| Compound | Space group | Case | Method | Remark | Result |
|---|---|---|---|---|---|
| amorphous Ta48Sc33Te14La5 oxide | - | - | ML-r2SCAN+rVV10 | a learned potential made the glass | formation energy -3.1 eV per atom |
| CuGa2Pd2Se | P-3m1 | - | ML-r2SCAN | - | predicted E_gap 0.0 eV |
| YSn3 on GaN(0001) | - | - | ML-r2SCAN with HSE06 band edges | this method failed a lab check | barrier height Φ_Bn 1.2 eV |
| rock-salt magnesium oxide | - | O monovacancy | ML-r2SCAN with HSE06 band edges | further charges may be stable | (+/0) defect level above the top of the valence band 3.8 eV |
| O13STi5 | P2_1/c | - | ML-HSE06 | - | electronic dielectric constant 4.8 |
| BBiTe3 | P2_1/c | at 300 K | ML-r2SCAN | - | lattice thermal conductivity κ_l in the absence of isotopic disorder 0.7 W m⁻¹ K⁻¹ |
| AlBiIrNaRh2Ti3 | I-4m2 | - | ML-PBEsol | - | shear modulus of elasticity 43 GPa |
| Cs2F6LiNi | I4/mmm | - | ML-r2SCAN+U | - | effective hole mass 6 m₀ |
| monoclinic NbAs2(10-1) on tetragonal Ta2Ni(211), lattice match 4 | - | - | ML-r2SCAN+rVV10 | this method failed a lab check | interface separation energy 3.3 J/m² |
| (001) GaGe2LiS4 surface | I-42m | from the bulk band edges | ML-r2SCAN | - | ionisation energy 5.1 eV |
| hexagonal Ru(0001)/orthorhombic SrH2(011) | - | - | ML-r2SCAN+rVV10 with HSE06 band edges | this method failed a lab check | barrier height Φ_Bn 0.9 eV |
| (210) O3Rb2Sn2 surface | I2_13 | - | ML-r2SCAN | - | specific surface energy 0.5 J/m² |